Predictions of a model fitted to DFT for known or invented materials (not simulated directly):

We ran ML-r²SCAN+rVV10 on K2PaI2Br4 [#12] and found that its electron effective mass is 13 m0. We ran ML-r²SCAN+rVV10 with HSE06 band edges on a cesium-on-potassium antisite defect (Cs_K) in CsKLi4Sb2 [#25] (under the most favorable growth conditions for the defect) (remark: further charges may be stable) and found that its midgap formation energy is 0.1 eV.